Machine-learning estimates, not calculations

{"formula": "P63/mmc V2AlC(0001) on Pm-3m SrMg(100)", "xc": "ML-r2SCAN+rVV10", "work per unit area to separate the interface into two free surfaces [J m⁻²]": 2.4}
{"formula": "Pm-3m YZn(110) on I-42d MgGeAs2(110)", "xc": "ML-r2SCAN+rVV10", "remark": "this method failed a lab check: work of separation", "work per unit area to separate the interface into two free surfaces [J m⁻²]": 2}
{"formula": "HoMg (100)/TiTe2 (0001)", "xc": "ML-r2SCAN+rVV10", "work per unit area to separate the interface into two free surfaces [J m⁻²]": 1.9}
{"formula": "P6/mmm TaB2(10-12) on P63/mmc Zr(10-10)", "xc": "ML-r2SCAN+rVV10", "work per unit area to separate the interface into two free surfaces [J m⁻²]": 4.5}
{"formula": "Pt (110)/Na3OCl (110)", "xc": "ML-r2SCAN+rVV10", "remark": "this method failed a lab check: work of separation", "work per unit area to separate the interface into two free surfaces [J m⁻²]": 1.3}
{"formula": "TiRu (100)/RbSmSe2 (0001)", "xc": "ML-r2SCAN+rVV10", "remark": "this method failed a lab check: work of separation", "work per unit area to separate the interface into two free surfaces [J m⁻²]": 0.6}
{"formula": "WSe2 (0001)/Sb2TeSe2 (0001)", "xc": "ML-r2SCAN+rVV10", "work per unit area to separate the interface into two free surfaces [J m⁻²]": 0.3}
{"formula": "Ni3P (110)/CrSb (0001)", "xc": "ML-r2SCAN+rVV10", "work per unit area to separate the interface into two free surfaces [J m⁻²]": 2.8}
{"formula": "PbF2 (110)/RbH (110)", "xc": "ML-r2SCAN+rVV10", "work per unit area to separate the interface into two free surfaces [J m⁻²]": 0.9}
{"formula": "HoHg (110)/Sr2SnS4 (100)", "xc": "ML-r2SCAN+rVV10", "remark": "this method failed a lab check: work of separation", "work per unit area to separate the interface into two free surfaces [J m⁻²]": 1.8}
{"formula": "Im-3m Nb(111) on P-3m1 Hf2N2S(0001)", "xc": "ML-r2SCAN+rVV10", "remark": "this method failed a lab check: work of separation", "work per unit area to separate the interface into two free surfaces [J m⁻²]": 2.7}
{"formula": "GdScO3 (110)/ZnSnF6 (01-12)", "xc": "ML-r2SCAN+rVV10", "work per unit area to separate the interface into two free surfaces [J m⁻²]": 1.5}
{"formula": "P63/mmc Os(0001) on R-3c Al6Ge5(11-20)", "xc": "ML-r2SCAN+rVV10", "remark": "this method failed a lab check: work of separation", "work per unit area to separate the interface into two free surfaces [J m⁻²]": 3.9}
{"formula": "I4/mcm Ta2Si(211) on Fm-3m Ca(111)", "xc": "ML-r2SCAN+rVV10", "work per unit area to separate the interface into two free surfaces [J m⁻²]": 2.2}
{"formula": "ZnSe (110)/AlInN2 (100) [wurtzite (11-20)]", "xc": "ML-r2SCAN+rVV10", "work per unit area to separate the interface into two free surfaces [J m⁻²]": 1}
{"formula": "TbZn (111)/SrMg2As2 (10-11)", "xc": "ML-r2SCAN+rVV10", "remark": "this method failed a lab check: work of separation", "work per unit area to separate the interface into two free surfaces [J m⁻²]": 1.4}
{"formula": "FeRh (110)/wurtzite CuI (11-20)", "xc": "ML-r2SCAN+rVV10", "remark": "this method failed a lab check: work of separation", "work per unit area to separate the interface into two free surfaces [J m⁻²]": 1.2}
{"formula": "KI (100)/BiGaO3 (100)", "xc": "ML-r2SCAN+rVV10", "work per unit area to separate the interface into two free surfaces [J m⁻²]": 0.6}
{"formula": "Nb3Au (110)/Lu2WO6 (001)", "xc": "ML-r2SCAN+rVV10", "remark": "this method failed a lab check: work of separation", "work per unit area to separate the interface into two free surfaces [J m⁻²]": 3.6}
{"formula": "PtSi (101)/IrGe (001)", "xc": "ML-r2SCAN+rVV10", "work per unit area to separate the interface into two free surfaces [J m⁻²]": 2.7}
{"formula": "Ir (110)/SrIn2O4 (001)", "xc": "ML-r2SCAN+rVV10", "remark": "this method failed a lab check: work of separation", "work per unit area to separate the interface into two free surfaces [J m⁻²]": 2.1}
{"formula": "Ni3S2 (10-11)/NbGe2 (10-10)", "xc": "ML-r2SCAN+rVV10", "work per unit area to separate the interface into two free surfaces [J m⁻²]": 2}
{"formula": "R-3m PtCoO2(11-20) on C2/m NbAs2(001)", "xc": "ML-r2SCAN+rVV10", "work per unit area to separate the interface into two free surfaces [J m⁻²]": 3.3}
{"formula": "NbSb2 (10-1)/LaNi2 (100)", "xc": "ML-r2SCAN+rVV10", "work per unit area to separate the interface into two free surfaces [J m⁻²]": 2.3}
{"formula": "Mo2C (010)/CuS2 (110)", "xc": "ML-r2SCAN+rVV10", "work per unit area to separate the interface into two free surfaces [J m⁻²]": 3.3}
{"formula": "SnS2 (0001)/cubic GaN (111)B", "xc": "ML-r2SCAN+rVV10", "work per unit area to separate the interface into two free surfaces [J m⁻²]": 0.6}
{"formula": "Fd-3m Bi2Ru2O7(111) on Fm-3m LaH2(111)", "xc": "ML-r2SCAN+rVV10", "work per unit area to separate the interface into two free surfaces [J m⁻²]": 4.1}
{"formula": "ZrTe2 (0001)/NiSi (001)", "xc": "ML-r2SCAN+rVV10", "work per unit area to separate the interface into two free surfaces [J m⁻²]": 0.8}
{"formula": "BiOF (001)/Sr3Ti2O7 (001)", "xc": "ML-r2SCAN+rVV10", "work per unit area to separate the interface into two free surfaces [J m⁻²]": 1}
{"formula": "NiAl(110) on SiO2(111) (α-cristobalite structure)", "xc": "ML-r2SCAN+rVV10", "remark": "this method failed a lab check: a work of adhesion's change between two substrates", "reversible work per unit area to separate the interface into two free surfaces [J m⁻²]": 0.8}
{"formula": "LaSb (100)/CsHgF3 (100)", "xc": "ML-r2SCAN+rVV10", "remark": "this method failed a lab check: work of separation", "work per unit area to separate the interface into two free surfaces [J m⁻²]": 2.2}
{"formula": "Ti2C (110)/Y5Si3 (10-10)", "xc": "ML-r2SCAN+rVV10", "work per unit area to separate the interface into two free surfaces [J m⁻²]": 3.6}